# Neural-network predictions for real and hypothetical materials

ML-r2SCAN+rVV10 run on FeGeTe3 (2L) (remark: this method failed a lab check) finished: interfacial work of separation = 0.306 J/m^2
ML-r²SCAN run on Sr8Pt7AgBi8 [F-43m], (310) surface finished: E_surf = 0.69 J/m^2
ML-r²SCAN run on amorphous Bi59Pb41 oxide (remark: a learned potential made the glass) finished: static dielectric constant ε0 = 21.6
ML-r²SCAN run on (113) Mg2Ge2Pd6Pt3 surface [No. 2] finished: E_surf = 1.36 J/m^2
ML-r2SCAN0 run on BaMoO4 (barium molybdate(VI)) [No. 198] (remark: without LO-TO splitting) finished: top zone-centre optical mode = 967 1/cm
ML-HSE06 run on CuMg2F6 [No. 136] finished: electronic part of the relative permittivity (εel) = 2.08
ML-r²SCAN run on InS (indium(II) sulfide) [No. 61], (001) slab finished: IP = 6.05 eV
ML-HSE06 run on BaBi2Se4 [No. 70], Se-on-Bi antisite defect (Se_Bi) (remark: further charges may be stable) finished: (0/-1) level relative to the valence band maximum = 0.82 eV
ML-r²SCAN run on NaCuHfTe3 [Cmcm], (001) surface finished: E_surf = 0.29 J/m^2
ML-r2SCAN+rVV10 run on (0001) CaGe2Pb3O8 surface [No. 143] finished: IP = 5.15 eV
ML-r2SCAN+rVV10 run on C16H28LiN10O10 [No. 2] finished: formation energy from the elements = -0.45 eV per atom
ML-r²SCAN run on La4Zn5B11O27F [No. 1] finished: bulk modulus = 148 GPa
ML-r2SCAN with hybrid band edges run on amorphous La0.6Ga0.4O1.5 on GaN (remark: a learned potential made the glass; this method failed a lab check) finished: electron barrier height = 1.44 eV
ML-r²SCAN run on Cd2ZnTe3 [Cc] finished: effective mass of a hole (m*h) = 0.58 m_0
an ML model of a dielectric-dependent hybrid + spin-orbit coupling run on Sr0.5Pb0.5Sn0.5Ti0.5O3/SrSnO3 heterojunction grown on BiScO3(001) (remark: this method failed a lab check) finished: valence band offset ΔEv (positive if lower in SrSnO3) = 1.38 eV
ML-r²SCAN run on Sn16SeS31 [R3m] finished: directionally averaged lattice thermal conductivity κl at room temperature for a monoisotopic composition (Peierls–Boltzmann equation, r2SCAN) = 5.2 W/m-K
ML-HSE06 run on (100) BaIn2Se4 surface [No. 125], from the bulk band edges finished: IP = 6.51 eV
ML-r²SCAN run on PdSc2O4 [No. 130] finished: electronic part of the relative permittivity (εel) = 5.73
ML-r²SCAN run on RbReF6 [No. 166] finished: estimated band gap Eg = 0.44 eV
ML-r2SCAN+rVV10 with HSE06 band edges run on tetragonal CuInSe2(101) with a tetragonal BiOCl(001) overlayer finished: valence band offset ΔEv (positive if lower in CuInSe2) = -2.68 eV
ML-r2SCAN+rVV10 with HSE06 band edges run on SrLa2O4 [No. 12], Sr-on-La antisite defect (Sr_La), in the growth regime where the defect forms most readily (remark: further charges may be stable) finished: defect formation enthalpy with the Fermi energy at midgap = -0.12 eV
ML-r2SCAN+D3 run on amorphous S45Se55 (remark: a learned potential made the glass) finished: formation energy per atom = 0.07 eV per atom
ML-r2SCAN with HSE06 band edges run on YCdAsO [No. 129], Mg dopant on an Y site (Mg_Y) (remark: further charges may be stable) finished: (0/-1) level relative to the valence band maximum = 0.00 eV
ML-HSE06 run on Ba4Sr2TiGe2O12 [No. 123], Ni dopant on a Ti site (Ni_Ti) (remark: further charges may be stable) finished: (0/-1) level relative to the valence band maximum = 0.57 eV